Task: estimate the ML-r2SCAN+rVV10 result for Al–Mg–W–O–N glass (21.4 at.% Al, 11.9 at.% Mg, 6.3 at.% W, 55.6 at.% O and 4.8 at.% N) (remark: a learned potential made the glass).
Answer: Young's modulus 120 GPa

Task: estimate the ML-r2SCAN+rVV10 result for B–Ti–Ta–Mg–O–N glass (17 at.% B, 11.3 at.% Ti, 4.9 at.% Ta, 4.5 at.% Mg, 57.3 at.% O and 5 at.% N) (remark: a learned potential made the glass).
Answer: Young's modulus 88 GPa

Task: estimate the ML-r2SCAN+rVV10 result for Hf–Zr–Ti–O glass (15 at.% Hf, 9.7 at.% Zr, 8.7 at.% Ti and 66.7 at.% O) (remark: a learned potential made the glass).
Answer: Young's modulus 139 GPa

Q: What does ML-r2SCAN+rVV10 give for amorphous In23As10Sn10Se57 (remark: a learned potential made the glass)?
A: The Young's modulus is 28.5 GPa.

Q: What does ML-r2SCAN+rVV10 give for GeAsSbSe glass (atomic ratio Ge:As:Sb:Se = 50:20:5:25) (remark: a learned potential made the glass)?
A: The Young's modulus is 43.4 GPa.

Q: What does ML-r2SCAN+rVV10 give for Si–Ge–B–O glass (20.7 at.% Si, 9.8 at.% Ge, 3.4 at.% B and 66.1 at.% O) (remark: a learned potential made the glass)?
A: The Young's modulus is 55 GPa.

Q: What does ML-r2SCAN+rVV10 give for GeTeS glass (atomic ratio Ge:Te:S = 66:26:8) (remark: a learned potential made the glass)?
A: The Young's modulus is 45.8 GPa.

Task: estimate the ML-r2SCAN+rVV10 result for amorphous Ge38Si31S24Te7 (remark: a learned potential made the glass).
Answer: Young's modulus 60 GPa